ML estimates for known or invented materials (not simulated directly):

At the ML-r2SCAN+rVV10 with HSE06 band edges level, R-3m Bi2Se3(0001) with an I4_122 CdAs2(110) overlayer shows a valence offset (film less substrate) of 0.99 eV.
According to ML-r2SCAN+rVV10 with HSE06 band edges, I-42d CuGaS2(110) on I4/mmm Ba2SnO4(001) has a valence offset (film less substrate) of 1.46 eV.
According to ML-r2SCAN+rVV10 with HSE06 band edges, Cmc21 BaZnF4(010) on Pm-3m SrTiO3(100), fit 2 has a valence offset (film less substrate) of -2.34 eV.
At the ML-r2SCAN+rVV10 with HSE06 band edges level, I4/mmm Ca4Bi2O(001) with a Pnnm RuSb2(110) overlayer shows a valence offset (film less substrate) of -0.58 eV.